Q: What does ML-r²SCAN give for Ba6Pt2PdN (space group No. 146)?
A: The E_coh per atom is 3.9 eV per atom.

Task: estimate the ML-r²SCAN result for ScSbS4 (space group No. 52).
Answer: E_coh per atom 4.1 eV per atom

Task: estimate the ML-r²SCAN result for NaLa6 (space group No. 205).
Answer: E_coh per atom 3.5 eV per atom

Task: estimate the ML-r²SCAN result for La2ScCu2Pd (space group P4/mmm).
Answer: E_coh per atom 4.3 eV per atom

Q: What does ML-r2SCAN+rVV10 give for Na6CoSe4 (space group No. 186)?
A: The E_coh per atom is 3.1 eV per atom.

Q: What does ML-r2SCAN+rVV10 give for Mn3Sb4 (space group P-3m1)?
A: The E_coh per atom is 3.2 eV per atom.

Task: estimate the ML-r2SCAN+rVV10 result for Cs2PaUSe6 (space group No. 225).
Answer: E_coh per atom 4.6 eV per atom

Q: What does ML-r²SCAN give for CrCoCuRh (space group No. 47)?
A: The E_coh per atom is 4.3 eV per atom.